Learned estimates of DFT results for real and hypothetical materials (not calculations).

With ML-r2SCAN meta-GGA, we obtain for glassy In0.59Zn0.22Hf0.19O1.48 (remark: a learned potential made the glass) a static dielectric constant of 16.7. Calculations on a neutral missing germanium atom in rhombohedral BGeTe (R-3m, No. 166) (Ge-rich) with ML-r2SCAN+rVV10 yield a formation energy of 2.05 eV.